Estimated by a model fitted to DFT

formula	functional	remark	work of separation [J/m2]
Fm-3m YSb(100) on P21/c Pd7Se2(001)	ML-r2SCAN+rVV10	-	1.9
orthorhombic palladium monogermanide (101) grown on CrB-type tantalum monoboride (111)	ML-r2SCAN+rVV10	-	3.2
fcc palladium(100) grown on orthorhombic zinc germanium nitride (100)	ML-r2SCAN+rVV10	this method failed a lab check: work of separation	2.57
interface between AgMg(110) and ceria(110)	ML-r2SCAN+rVV10	this method failed a lab check: a work of adhesion's change between two substrates	1.58
cubic gallium phosphide (110) grown on tetragonal magnesium fluoride (110)	ML-r2SCAN+rVV10	-	0.38
Fm-3m Pt(111) on P63/mmc MnBi(10-10)	ML-r2SCAN+rVV10	-	2.99
monoclinic titanium monoxide (201) grown on hexagonal LaZn5(10-10)	ML-r2SCAN+rVV10	-	2.18
cubic nickel monoaluminide (110) grown on bcc chromium(100)	ML-r2SCAN+rVV10	-	2.97